Values estimated by a neural network for real and hypothetical materials:

Q: What does ML-r2SCAN give for a CaAu5/Si(111) Schottky junction, with Ge segregation?
A: The specific interface energy γ_i is 0.2 J m⁻².

Task: estimate the ML-r2SCAN result for Ca2Mg6Zn9Ni9Ir2 in Pccm.
Answer: intrinsic resistivity at 300 K 19 micro-ohm cm

Task: estimate the ML-r2SCAN result for Y5Sn3 on H-terminated diamond(001).
Answer: specific interface energy γ_i 1.3 J m⁻²

Q: What does ML-r2SCAN give for Cr2MnGeN in Pmm2?
A: The plasma frequency ω_p is 2.6 eV.